Surrogate-model predictions

formula & symmetry & system & functional & result \\
\hline
wurtzite AlN & P63mc & La on Al's site next to interstitial Co & surrogate HSE06 & pair binding energy (energy cost of separating the pair) for La_Al× + Coᵢ′ ⇌ (La_Al-Coᵢ)′ 0.61 eV \\
3C-SiC & F-43m & Al on Si's site next to Al on Si's site & estimated HSE06 & pair binding energy (energy cost of separating the pair) for neutral defects 0.17 eV \\
alpha-Al₂O₃ & - & niobium–yttrium defect pair (Nb_Al–Y_Al) & ML-estimated HSE06 & pair binding energy (energy cost of separating the pair) for Nb_Al′′ + Y_Al× ⇌ (Nb_Al-Y_Al)′′ 0.77 eV \\
bixbyite In2O3 & Ia-3 & vacancy of O next to interstitial Fe & ML-estimated HSE06 & pair binding energy (energy cost of separating the pair) for V_O•• + Feᵢ••• ⇌ (V_O-Feᵢ)••••• -1.76 eV \\
quartz (SiO₂) & P3₂21 & fluorine–sodium defect pair (Fᵢ–Naᵢ) & surrogate HSE06 & pair binding energy (energy cost of separating the pair) for Fᵢ× + Naᵢ• ⇌ (Fᵢ-Naᵢ)• 0.25 eV \\
m-HfO₂ & - & copper–sulfur defect pair (Cu_Hf–S_O) & surrogate HSE06 & pair binding energy (energy cost of separating the pair) for Fermi level at the host's own trapped hole's level 2.78 eV \\
ordered Hf₀.₅Zr₀.₅O₂ & Pc & lanthanum–selenium defect pair (La_Hf–Se_O), alloy with ordered site occupancy & ML-predicted HSE06 & pair binding energy (energy cost of separating the pair) for La_Hf′ + Se_O•••••• ⇌ (La_Hf-Se_O)••••• 1.41 eV \\
cubic diamond (C) & - & beryllium–beryllium defect pair (Be_C–Be_C) & ML-predicted HSE06 & pair binding energy (energy cost of separating the pair) for Be_C× + Be_C× ⇌ (Be_C-Be_C)× 4.23 eV \\
zinc-blende GaAs & F-43m & Ba on Ga's site next to Sn on Ga's site & estimated HSE06 & pair binding energy (energy cost of separating the pair) for Ba_Ga× + Sn_Ga• ⇌ (Ba_Ga-Sn_Ga)• 0.11 eV \\
2H-WSe₂ & - & carbon–tungsten defect pair (C_W–Wᵢ) & estimated HSE06 & pair binding energy (energy cost of separating the pair) for neutral defects 3.14 eV \\
α-quartz GeO₂ & P3₁21 & copper–nitrogen defect pair (Cu_Ge–N_O) & surrogate HSE06 & pair binding energy (energy cost of separating the pair) for neutral defects 2.89 eV \\
monoclinic ZrO₂ & P2₁/c & gallium–tellurium defect pair (Ga_Zr–Te_O) & ML-estimated HSE06 & pair binding energy (energy cost of separating the pair) for neutral defects 2.74 eV \\